Ti3ZnSn6Ru2 (space group P4/m) / ML-r²SCAN / estimated bandgap 0.00 eV
Sc6In2SnTe7 (space group Pnnm) / ML-r²SCAN / estimated bandgap 0.00 eV
Ir1 Ni1 Rh1 V1 (space group Pmmm) / ML-r²SCAN / estimated bandgap 0.00 eV
Al4 Cu2 Sr1 (space group P21/m) / ML-r²SCAN / estimated bandgap 0.00 eV